Estimates for ideal, clean interfaces

Si-terminated Mo<sub>3</sub>Si(110)/Pd(001) interface
functional: ML-r²SCAN+rVV10
remark: this method has passed no lab check, and failed one on pairs that react
work of separation: 4.3 J/m²